# Approximate values from a learned model for real and hypothetical materials (not simulated directly)

ML-r2SCAN run on tetragonal Pd2Be2HfSr2F16 in P-4, No. 81 finished: hole mass = 34 m_e
ML-r2SCAN run on rhombohedral Be2SrRb2Cl8 in R-3m, No. 166 finished: hole mass = 5 m_e
ML-r2SCAN run on triclinic Sn2Ti2ZrHfO12 in P1, No. 1 finished: hole mass = 3.1 m_e
ML-r2SCAN+rVV10 run on NdOBr in P4/nmm finished: hole mass = 1.7 m_e
ML-r2SCAN+rVV10 run on In7AlAs8 in P3m1 finished: hole mass = 0.5 m_e
ML-r2SCAN+rVV10 run on ScInTe3 in Cmc21 finished: hole mass = 0.5 m_e
ML-r2SCAN run on Zn3Zr2TiN6 in P31m finished: hole mass = 0.8 m_e
ML-r2SCAN run on Ca3Cd4Sn4F28 in P-1 finished: hole mass = 8 m_e
ML-r2SCAN run on Li3LaAlGa2N5 in P3m1 finished: hole mass = 1.4 m_e
ML-r2SCAN, averaged at 300 K, over all directions run on rhombohedral AgAsO2 in R-3, No. 148 finished: mean hole mass = 2.3 mₑ
ML-r2SCAN+U run on tetragonal V3Rb5O10 in P41212, No. 92 finished: hole mass = 18 m_e
ML-r2SCAN+rVV10 run on triclinic Mg4Sr4Sb4IBr3 in P-1, No. 2 finished: hole mass = 0.9 m_e
ML-r2SCAN run on hexagonal HfLu2SiO7 in P-6m2, No. 187 finished: hole mass = 2.1 m_e
ML-r2SCAN run on K2TaVCu4S8 in Ama2 finished: hole mass = 2.1 m_e
ML-HSE06 + SOC run on triclinic Hg3Ag4Fe4ZnSr4Te16 in P1, No. 1 finished: hole mass = 0.7 m_e
ML-r2SCAN+rVV10 run on B2Se2ClBr in Cm finished: hole mass = 1.1 m_e